crystalline AgIr/ZrO2
functional: ML-r2SCAN
remark: a learned potential made the glass
unrelaxed W_sep: 1.10 J/m^2

largely disordered CdPt on amorphous ZrO2
functional: ML-r2SCAN
remark: a learned potential made the glass
unrelaxed W_sep: 1.38 J/m^2

Ir3Rh/ZrO2
functional: ML-r2SCAN
remark: a learned potential made the glass
unrelaxed W_sep: 1.84 J/m^2

crystalline W3Nb on amorphous HfSiO4 with 7 O/nm² between them
functional: ML-r2SCAN
remark: a learned potential made the glass
unrelaxed W_sep: 1.54 J/m^2

Ca3Au on amorphous HfSiO4
functional: ML-r2SCAN
remark: a learned potential made the glass
unrelaxed W_sep: 2.46 J/m^2

W3Al/ZrO2, interfacial oxygen 7 nm⁻²
functional: ML-r2SCAN
remark: a learned potential made the glass
unrelaxed W_sep: 3.06 J/m^2

largely disordered Re3Lu/HfO2, interfacial oxygen 4.5 nm⁻²
functional: ML-r2SCAN
remark: a learned potential made the glass
unrelaxed W_sep: 3.98 J/m^2

crystalline OsRe/Al2O3
functional: ML-r2SCAN
remark: a learned potential made the glass
unrelaxed W_sep: 1.63 J/m^2

Ru3Os/HfO2
functional: ML-r2SCAN
remark: a learned potential made the glass
unrelaxed W_sep: 2.07 J/m^2

Nb3Si/HfO2, interfacial oxygen 2 nm⁻²
functional: ML-r2SCAN
remark: a learned potential made the glass
unrelaxed W_sep: 3.14 J/m^2

crystalline AuPt/ZrO2, interfacial oxygen 7 nm⁻²
functional: ML-r2SCAN
remark: a learned potential made the glass
unrelaxed W_sep: 2.17 J/m^2

Lu3In/ZrO2
functional: ML-r2SCAN
remark: a learned potential made the glass
unrelaxed W_sep: 4.36 J/m^2

crystalline W3TiN4 on amorphous HfO2
functional: ML-r2SCAN
remark: a learned potential made the glass
unrelaxed W_sep: 2.39 J/m^2

BaOs/Al2O3
functional: ML-r2SCAN
remark: a learned potential made the glass
unrelaxed W_sep: 1.80 J/m^2

largely disordered NiZr/HfSiO4
functional: ML-r2SCAN
remark: a learned potential made the glass
unrelaxed W_sep: 2.91 J/m^2

largely disordered AlCd/HfO2, interfacial oxygen 7 nm⁻²
functional: ML-r2SCAN
remark: a learned potential made the glass
unrelaxed W_sep: 4.00 J/m^2